Pd$_{2}$Ni$_{13}$Cr (space group Pmmm, no. 47) / ML-r2SCAN meta-GGA / G 90 GPa
HfSiP (space group P$\bar{3}$m1, no. 164) / ML-r2SCAN+D4 / G 63 GPa
Cs$_{3}$GaMo$_{2}$S$_{6}$O$_{24}$ (space group P$\bar{1}$, no. 2) / ML-r2SCAN+U / G 18 GPa
Tb$_{2}$OSe$_{2}$ (space group P2$_{1}$/c, no. 14) / ML-r2SCAN meta-GGA / G 40 GPa